- CaGe2O5 (Cmcm), (111) surface: ML-r²SCAN ionization potential 6.56 eV
- (011̄2) BaCa₂O₃ surface (P3̄m1): ML-r²SCAN ionization potential 3.68 eV
- MgTiSb2O8 (Cmm2), (100) surface: ML-r²SCAN ionization potential 7.91 eV
- (101̄2) Al₄Si₃N₈ surface (P3m1): ML-r²SCAN ionization potential 5.16 eV
- (0001) As₂Au₃I surface (R32): ML-r²SCAN+rVV10 ionization potential 5.62 eV
- (100) Tl₂ZnSiTe₂Se₂ surface (C2): ML-r²SCAN+rVV10 ionization potential 5.00 eV
- C13H17NO (P21), (10-2) surface: ML-r²SCAN+rVV10 ionization potential 5.11 eV
- (110) CdIn₄Fe₂As₄Se₄ surface (I4̄m2): ML-r²SCAN+rVV10 ionization potential 5.29 eV
- BeMoO₄ (beryllium molybdate) (P3₁21), (011̄2) surface: ML-r²SCAN ionization potential 8.29 eV
- (101̄1) CaBa₂F₆ surface (P3̄1m): ML-r²SCAN+U ionization potential 7.80 eV
- (112̄0) VZn₂AsO₆ surface (R3̄): ML-r²SCAN+U ionization potential 5.89 eV
- CuNb₂O₆ (copper niobate) (P2₁/c), (120) surface: ML-r²SCAN ionization potential 7.03 eV
- (001) NaMgO₂ surface (C2/m): ML-r²SCAN ionization potential 2.41 eV
- (011̄2) Ba₂CdO₃ surface (P3̄m1): ML-r²SCAN+rVV10 ionization potential 3.55 eV
- (0001) LiMgGaS₃ surface (P3): ML-r²SCAN ionization potential 5.88 eV
- (101) CaMn₂P₂ surface (C2): ML-r²SCAN ionization potential 3.97 eV